Neural-network predictions for real and hypothetical materials (not simulated directly):

compound & method & ρ [g/cc] \\
\hline
amorphous Se50La25Al25 oxide & an ML model of a learned potential & 4.17 \\
a-GaTeSe (atomic ratio Ga:Te:Se = 13:51:36) & an ML model of a learned potential & 5.19 \\
a-GeAsTeSe (atomic ratio Ge:As:Te:Se = 14:25:9:52) & an ML model of a learned potential & 4.29 \\
amorphous Si54Y40Al6 oxynitride with 26% N & an ML model of a learned potential & 3.80 \\
amorphous Ni91Ta9 oxide & an ML model of a learned potential & 4.60 \\
a-AsSbTeSe (atomic ratio As:Sb:Te:Se = 27:23:22:28) & an ML model of a learned potential & 5.20 \\
amorphous Ga69Y31 oxide & an ML model of a learned potential & 4.57 \\
a-GeSiSbSe (atomic ratio Ge:Si:Sb:Se = 36:11:16:37) & an ML model of a learned potential & 4.56 \\
amorphous Si85Ti8Sc7 oxynitride with 10% N & an ML model of a learned potential & 2.40 \\
a-GaAs (atomic ratio Ga:As = 51:49) & an ML model of a learned potential & 4.80 \\
a-GeTeSeS (atomic ratio Ge:Te:Se:S = 11:17:32:40) & an ML model of a learned potential & 3.68 \\
a-GeSbSeS (atomic ratio Ge:Sb:Se:S = 9:13:71:7) & an ML model of a learned potential & 4.34 \\